Estimates for ideal, clean interfaces

Task: estimate the surrogate r2SCAN+rVV10 result for a film of ZrS<sub>2</sub>(0001) [P-3m1] on ZrCoBi(100) [F-43m].
Answer: work of separation W<sub>sep</sub> 1.33 J/m²

Task: estimate the surrogate r2SCAN+rVV10 result for a film of Gd<sub>2</sub>BiO<sub>2</sub>(101) [I4/mmm] on YbHg(111) [Pm-3m].
Answer: work of separation W<sub>sep</sub> 1.34 J/m²

Q: What does surrogate r2SCAN+rVV10 give for a film of CoAl(100) [Pm-3m] on BN(100) [F-43m] (remark: this method failed a lab check: work of separation)?
A: The work of separation W<sub>sep</sub> is 4.15 J/m².

Q: What does surrogate r2SCAN+rVV10 give for a film of YSi<sub>2</sub>(103) [I4<sub>1</sub>/amd] on ScAlN<sub>2</sub>(010) [Pmc2<sub>1</sub>] [wurtzite (10-10)] (remark: this method failed a lab check: work of separation)?
A: The work of separation W<sub>sep</sub> is 1.63 J/m².

Task: estimate the surrogate r2SCAN+rVV10 result for Pm-3m Po(100) on P63/mmc Lu(0001).
Answer: work of separation W<sub>sep</sub> 2.43 J/m²

Q: What does surrogate r2SCAN+rVV10 give for a film of NbRh<sub>3</sub>(100) [Pm-3m] on MgTe(11-20) [P6<sub>3</sub>mc] (remark: this method failed a lab check: work of separation)?
A: The work of separation W<sub>sep</sub> is 2.18 J/m².

Q: What does surrogate r2SCAN+rVV10 give for a film of MoP(0001) [P-6m2] on TaB(010) [Cmcm]?
A: The work of separation W<sub>sep</sub> is 6.13 J/m².

Task: estimate the surrogate r2SCAN+rVV10 result for the Pd(001)–Mo<sub>2</sub>N(100) interface (remark: this method has passed no lab check, and failed one on pairs that react).
Answer: work of separation W<sub>sep</sub> 3.72 J/m²